* Ca2Ir3Al5 (Ibam): ML-r²SCAN ε″(633 nm) 15.2
* orthorhombic As1 Ge2 In2 La4 N3 (Cccm): ML-r2SCAN+rVV10 ε″(633 nm) 9.9
* YSc2Rh4Ga (R-3m): ML-r²SCAN ε″(633 nm) 12.9
* trigonal F6 Ni3 U1 (P-3m1): ML-r2SCAN+rVV10 ε″(633 nm) 1.3
* tetragonal Au3 Ga1 La2 Mn4 (P-4m2): ML-r²SCAN ε″(633 nm) 17.2
* orthorhombic Al5 Cu5 La3 Ni1 Y1 (Pbam): ML-r²SCAN ε″(633 nm) 17.1
* cubic Mn1 Rh1 Ru1 Si1 (F-43m): ML-r²SCAN ε″(633 nm) 19.8
* MgGa2 (P6/mmm): ML-r²SCAN ε″(633 nm) 18.6
* Ca2ZnAl3 (P63/mmc): ML-r²SCAN ε″(633 nm) 21.2
* hexagonal Cu1 La6 Si7 Zn4 (P-6c2): ML-r²SCAN ε″(633 nm) 18.4
* Mo2Fe3Ir (R-3m): ML-r²SCAN ε″(633 nm) 34.1
* La2MgSi2 (P4/mbm): ML-r²SCAN ε″(633 nm) 21.3